1. Cu2SeO4 (#70): ML-r2SCAN+rVV10 Young's modulus 55 GPa
2. ScFe2P4 (#71): ML-r2SCAN Young's modulus 250 GPa